ML estimates for possibly hypothetical materials.

Calculations on tetragonal TiNbSn (103) [I4/mmm] with ML-r2SCAN yield a γ$_{surf}$ of 1.73 J/m2.